Estimates from a network trained on simulations (not simulated directly)

ML-r²SCAN+U+rVV10 run on Sr₂BeZrS₅ (Cmc2₁) (remark: without LO-TO splitting) finished: ω_max(Γ) = 607 cm-1
ML-r²SCAN+rVV10 run on SrMg3B2Te4Se3 (P21/c) (remark: without LO-TO splitting) finished: ω_max(Γ) = 732 cm-1
ML-DFT (r2SCAN) run on Mg₂BiTaO₆ (Cmc2₁) (remark: without LO-TO splitting) finished: ω_max(Γ) = 860 cm-1
ML-r²SCAN+rVV10 run on SrGeSe₂ (P2₁/c) (remark: without LO-TO splitting) finished: ω_max(Γ) = 233 cm-1